Learned estimates of DFT results for possibly hypothetical materials

- Cu3AuCo2 (space group C2/c): ML-r2SCAN meta-GGA ρλ along the worst axis 15.7 ×10⁻¹⁶ Ω m²
- La6Ge2SbSe3 (space group C2/m): ML-r²SCAN+rVV10 ρλ along the worst axis 48.2 ×10⁻¹⁶ Ω m²
- SrMgTiFe<sub>2</sub> (space group I-4m2): ML-r2SCAN meta-GGA ρλ along the worst axis 43.0 ×10⁻¹⁶ Ω m²
- CoMo<sub>5</sub>W<sub>2</sub> (space group I4/mmm): ML-r2SCAN meta-GGA ρλ along the worst axis 12.8 ×10⁻¹⁶ Ω m²
- Bi$_{3}$IrBa$_{2}$ (space group Pmm2, orthorhombic): ML-r²SCAN+rVV10 ρλ along the worst axis 61 ×10⁻¹⁶ Ω m²
- Ti<sub>5</sub>NbIn<sub>6</sub> (space group Immm): ML-r2SCAN meta-GGA ρλ along the worst axis 36.3 ×10⁻¹⁶ Ω m²
- Fe<sub>4</sub>AuAl<sub>5</sub> (space group P4/mmm): ML-r2SCAN meta-GGA ρλ along the worst axis 37.9 ×10⁻¹⁶ Ω m²
- Mg<sub>2</sub>FeGeN (space group P4/mmm): ML-r2SCAN meta-GGA ρλ along the worst axis 31.0 ×10⁻¹⁶ Ω m²
- Cu2Ge (space group I4/mmm): ML-r2SCAN meta-GGA ρλ along the worst axis 9.2 ×10⁻¹⁶ Ω m²
- Ti<sub>7</sub>B<sub>10</sub>C<sub>2</sub> (space group P-6m2): ML-r2SCAN meta-GGA ρλ along the worst axis 35.1 ×10⁻¹⁶ Ω m²
- La<sub>6</sub>PdAg<sub>5</sub> (space group Cmmm): ML-r2SCAN meta-GGA ρλ along the worst axis 16.0 ×10⁻¹⁶ Ω m²
- ZrMg<sub>3</sub>Si<sub>2</sub> (space group C2/m): ML-r2SCAN meta-GGA ρλ along the worst axis 37.0 ×10⁻¹⁶ Ω m²
- CuPt (space group Imma): ML-r2SCAN meta-GGA ρλ along the worst axis 11.5 ×10⁻¹⁶ Ω m²
- GeRh<sub>2</sub>Re (space group P-6m2): ML-r2SCAN meta-GGA ρλ along the worst axis 14.1 ×10⁻¹⁶ Ω m²
- BaPtCuMg (space group R3m): ML-r2SCAN meta-GGA ρλ along the worst axis 35.7 ×10⁻¹⁶ Ω m²
- Y<sub>6</sub>Ni<sub>2</sub>Nb (space group I-4m2): ML-r2SCAN meta-GGA ρλ along the worst axis 43.1 ×10⁻¹⁶ Ω m²
- Ta<sub>4</sub>Nb<sub>3</sub>Co<sub>6</sub> (space group R-3m): ML-r2SCAN meta-GGA ρλ along the worst axis 22.3 ×10⁻¹⁶ Ω m²
- ZrRu<sub>4</sub>Sb<sub>3</sub> (space group I4/mmm): ML-r2SCAN meta-GGA ρλ along the worst axis 31.1 ×10⁻¹⁶ Ω m²
- Ca<sub>3</sub>AlCu<sub>3</sub>ClO<sub>8</sub> (space group R-3m): ML-r2SCAN meta-GGA ρλ along the worst axis 405 ×10⁻¹⁶ Ω m²
- SmScNi<sub>2</sub>P<sub>2</sub> (space group P-3m1): ML-r2SCAN meta-GGA ρλ along the worst axis 28.5 ×10⁻¹⁶ Ω m²
- Mg3Ag3Rh2 (space group P4mm): ML-r2SCAN meta-GGA ρλ along the worst axis 17.1 ×10⁻¹⁶ Ω m²
- Ti<sub>2</sub>CoIr<sub>10</sub>RhAu (space group P4/mmm): ML-r2SCAN meta-GGA ρλ along the worst axis 23.3 ×10⁻¹⁶ Ω m²
- CuMnTeS (space group R3m): ML-r2SCAN meta-GGA ρλ along the worst axis 58 ×10⁻¹⁶ Ω m²
- RhIn<sub>5</sub> (space group I-4m2): ML-r2SCAN meta-GGA ρλ along the worst axis 20.1 ×10⁻¹⁶ Ω m²